Estimates, from a fitted model

For each compound: ML-estimated Debye temperature θ_D [K]; ML-estimated thermal conductivity [W/(m K)]; ML-estimated incompressibility [GPa]; ML-estimated mean atomic volume [Å³]; ML-estimated linear expansion coefficient [10⁻⁶ K⁻¹]
NdCu4Sn = 294 23.3 98 16.46 15
AlSiMo = 591 13.5 175 14.27 9
TiMg2Sn = 357 22.2 63 20.3 15
Nb5Si2Ga = 461 18.4 192 16.24 8
Ti0.05Zr1.95Rh (I4/mcm, tetragonal) = 183 9.4 116 19.54 10
Pd0.4Ir0.6Te1.63 = 190 13.1 70 23.1 12
TaInSn = 241 11.1 103 21.8 10
YCr2Si2 = 456 19.7 108 16.28 11
Ba2Y(NiO2)4 = 396 3.11 124 12.71 14
Co3B2 = 588 20.5 251 8.62 11
Cr3As = 430 6.4 126 12.91 13
Li1.86CaSb1.7Au0.3 (I4/mmm, tetragonal) = 260 1.56 39.4 23.0 22
Nb0.96Zr0.04 = 268 33.0 171 18.26 7.6
ScBi2ClO4 (P4/mmm) = 309 1.96 79 15.71 13
LaCoAsO0.97F0.03 = 341 5.2 97 17.39 13
YZr2 = 256 13.8 67 26.2 7.8
Y3As2 = 290 3.78 79 24.9 12
Ce3Ga6Fe20 (Fm-3m, cubic) = 341 10.7 118 14.21 13
Ti3Al0.2Ga0.8 = 437 6.5 112 16.61 11
Ba0.92Ni4Sb8.9Sn3.1 = 261 13.5 79 23.4 13
Cu2.2492Li0.7Al0.9088Te0.142 (Fm-3m, cubic) = 334 61 91 13.51 21
Zn0.51Pt1.49 = 265 47.7 233 14.69 11
Co6SiMo6 = 461 6.8 280 12.81 9
ZnLa5Pb3 = 176 0.87 51 31.9 14